Values estimated by a neural network for known or invented materials

compound  symmetry  system  functional  remark  result
non-crystalline (La2O3)0.379(ZrO2)0.317(WO3)0.179(SiO2)0.124  -  -  ML-DFT (r2SCAN)  a learned potential made the glass  static dielectric constant 21.1
TlCu2GeTe4  Pnma  neutral Ge vacancy, Ge-rich  ML-r²SCAN+rVV10  -  E_form 1.29 eV